# Approximate values from a learned model for known or invented materials

With ML-r2SCAN, we obtain for LiTmSe2 in #166 a single-crystal elastic constant C12 of 29 GPa.
With ML-r2SCAN, we obtain for EuHV4O12 in #2 a single-crystal elastic constant C12 of 32 GPa.
With ML-r²SCAN+rVV10, we obtain for Ca9Ga3N2 in #164 a single-crystal elastic constant C12 of 25 GPa.
Calculations on Mg11Pd4In9 in #65 with ML-r2SCAN yield a single-crystal elastic constant C12 of 41 GPa.
Calculations on C7H7NbO3S in P-1 with ML-r²SCAN+rVV10 yield a single-crystal elastic constant C12 of 9 GPa.
With ML-r2SCAN, we obtain for SrTaAu2Zn in #119 a single-crystal elastic constant C12 of 75 GPa.
Calculations on CaScLa2 in #123 with ML-r2SCAN yield a single-crystal elastic constant C12 of 8 GPa.
With ML-r2SCAN, we obtain for V5La in #166 a single-crystal elastic constant C12 of 65 GPa.
With ML-r²SCAN+rVV10, we obtain for Ba2Cu2USe5 in C2/m a single-crystal elastic constant C12 of 33 GPa.
Calculations on Nb2Au3Ni3 in #47 with ML-r2SCAN yield a single-crystal elastic constant C12 of 173 GPa.
With ML-r2SCAN, we obtain for Co2AgCu in #123 a single-crystal elastic constant C12 of 82 GPa.
With ML-r2SCAN, we obtain for MgGe(YO3)2 in #227 a single-crystal elastic constant C12 of 119 GPa.
With ML-r2SCAN, we obtain for ZnP2S6 in #15 a single-crystal elastic constant C12 of 18 GPa.
Calculations on Ca3NiAl3Ge2 in P-62m with ML-r2SCAN yield a single-crystal elastic constant C12 of 35 GPa.
With ML-r²SCAN+U, we obtain for Mg2FeVO6 in P21/c a single-crystal elastic constant C12 of 127 GPa.
With ML-r2SCAN, we obtain for Ag6RhBi in #123 a single-crystal elastic constant C12 of 83 GPa.
Calculations on La2Bi3Ge4 in #64 with ML-r2SCAN yield a single-crystal elastic constant C12 of 41 GPa.
With ML-r2SCAN, we obtain for Ba2Fe4Rh3As in #125 a single-crystal elastic constant C12 of 60 GPa.
Calculations on double perovskite Ba2CaIrO6 with ML-r2SCAN yield a single-crystal elastic constant C12 of 68 GPa.
Calculations on HfWC2 in #160 with ML-r2SCAN yield a single-crystal elastic constant C12 of 167 GPa.
With ML-r2SCAN, we obtain for Pd4PtSb2 in #123 a single-crystal elastic constant C12 of 135 GPa.
With ML-r2SCAN, we obtain for Mg2TaN3 in #36 a single-crystal elastic constant C12 of 106 GPa.
With ML-r²SCAN+U, we obtain for Ba3MnTh2Se6 in #164 a single-crystal elastic constant C12 of 34 GPa.
Calculations on Cu4Ni3Ag in #25 with ML-r2SCAN yield a single-crystal elastic constant C12 of 129 GPa.